According to ML-r2SCAN+rVV10, LuAg2BiSe12S (R32) has a formation enthalpy of -0.31 eV/atom.
According to an ML model of a dielectric-dependent hybrid+SOC, a PbSnO3/CaSnO3 heterostructure, strained to YAl0.25Lu0.75O3 (001) (remark: this method failed a lab check) has a conduction band offset (CaSnO3 relative to PbSnO3) of 0.48 eV.
According to ML-r2SCAN+rVV10, BL SrNi2Se6 (remark: this method failed a lab check) has a work of adhesion of 0.442 J/m2.
At the ML-r2SCAN+rVV10 level, the Pb(110)–monolayer MoSSe (Se side down) interface shows a work of adhesion W_adh for rigid separation of 0.42 J/m2.
At the ML-RPBE level, the (015) surface of MoPt2 (Immm) shows a surface energy of 2.11 J/m2.
At the ML-PBEsol level, the (001) surface plane of Ca5EuMn2N6 (calcium europium manganese nitride) (Pm) shows a surface energy of 0.87 J/m2.
According to ML-r2SCAN, an isolated Mg solute atom in Cr (Im-3m) has an enthalpy of solution from the pure element of 1.29 eV.
According to ML-r2SCAN+rVV10, Cs2PtCl4 (cesium platinum chloride) (P4/mmm) has an effective mass of holes of 10.1 m₀.